CdMg4Te5 in P3m1 by ML-r²SCAN shifted to the HSE06 gap + SOC => 589 nm birefringence 0.032
hexagonal NaSrUN3 in No. 176 by ML-r²SCAN shifted to the HSE06 gap => 589 nm birefringence 0.40
monoclinic TlRbCu2S2 in No. 11 by ML-r²SCAN+rVV10 shifted to the HSE06 gap => 589 nm birefringence 0.62
trigonal SrPtTeO6 in No. 149 by ML-r²SCAN shifted to the HSE06 gap => 589 nm birefringence 0.191
monoclinic Ba5Tl2Se8 in No. 5 by ML-r²SCAN+rVV10 shifted to the HSE06 gap => 589 nm birefringence 0.211
CsFrHgBr4 in P21/m by ML-r²SCAN+rVV10 shifted to the HSE06 gap => 589 nm birefringence 0.049
Li2AgAsSe4 in Pnna by ML-r²SCAN shifted to the HSE06 gap => 589 nm birefringence 0.26
monoclinic C6H10ClN3 in No. 15 by ML-r²SCAN+rVV10 shifted to the HSE06 gap => 589 nm birefringence 0.28
orthorhombic Li(BH3)Cl in No. 36 by ML-r²SCAN+rVV10 shifted to the HSE06 gap => 589 nm birefringence 0.044
monoclinic AgCdBeAlS4 in No. 7 by ML-r²SCAN shifted to the HSE06 gap => 589 nm birefringence 0.044
Mg2P2O7 in C2/c by ML-r²SCAN shifted to the HSE06 gap => 589 nm birefringence 0.0176
monoclinic Cs3Na3LaScO6 in No. 5 by ML-r²SCAN+rVV10 shifted to the HSE06 gap => 589 nm birefringence 0.040
tetragonal Na2UF8 in No. 139 by ML-r²SCAN shifted to the HSE06 gap => 589 nm birefringence 0.028
trigonal BaInVCl6 in No. 149 by ML-r²SCAN+U shifted to the HSE06 gap => 589 nm birefringence 0.236
triclinic MnAl2TeSe3 in No. 1 by ML-r²SCAN+rVV10 shifted to the HSE06 gap => 589 nm birefringence 0.038
orthorhombic Ca2BiSbS5 in No. 36 by ML-r²SCAN+rVV10 shifted to the HSE06 gap => 589 nm birefringence 0.53
orthorhombic palladium disulfide in No. 61 by ML-r²SCAN+rVV10 shifted to the HSE06 gap => 589 nm birefringence 1.39
monoclinic C24H16Mo3N4O9 in No. 15 by ML-r²SCAN+rVV10 shifted to the HSE06 gap => 589 nm birefringence 0.36
Rb2ThMn2O6 in C2/m by ML-r²SCAN shifted to the HSE06 gap => 589 nm birefringence 0.29
monoclinic Rb3Li2IO6 in No. 12 by ML-r²SCAN shifted to the HSE06 gap => 589 nm birefringence 0.0203
triclinic O20Ti10FeN12 in No. 2 by ML-r²SCAN+rVV10 shifted to the HSE06 gap => 589 nm birefringence 0.49
C4H8N2O2S in P-1 by ML-r²SCAN+rVV10 shifted to the HSE06 gap => 589 nm birefringence 0.44
tetragonal Ag2PoI4 in No. 87 by ML-r²SCAN+rVV10 shifted to the HSE06 gap => 589 nm birefringence 0.56
tetragonal Ti3Pt4As4 in No. 121 by ML-r²SCAN shifted to the HSE06 gap => 589 nm birefringence 0.240
monoclinic samarium dititanate in No. 7 by ML-r²SCAN shifted to the HSE06 gap => 589 nm birefringence 0.068
triclinic Cr8Te7SeBrCl7 in No. 1 by ML-r²SCAN+rVV10 shifted to the HSE06 gap => 589 nm birefringence 0.68
monoclinic RbCuGaF6 in No. 14 by ML-r²SCAN shifted to the HSE06 gap => 589 nm birefringence 0.028
cubic LiBa2ReO6 in No. 225 by ML-r²SCAN shifted to the HSE06 gap => 589 nm birefringence 0.0103
monoclinic C2H6F3POCr in No. 14 by ML-r²SCAN+rVV10 shifted to the HSE06 gap => 589 nm birefringence 0.040
orthorhombic NaPb2US5 in No. 36 by ML-r²SCAN+rVV10 shifted to the HSE06 gap => 589 nm birefringence 0.45
SrCaTe2 in P63/mmc by ML-r²SCAN+rVV10 shifted to the HSE06 gap => 589 nm birefringence 0.037
Cs2Au5O3(SCN)2F9 in P-1 by ML-r²SCAN+rVV10 shifted to the HSE06 gap => 589 nm birefringence 0.44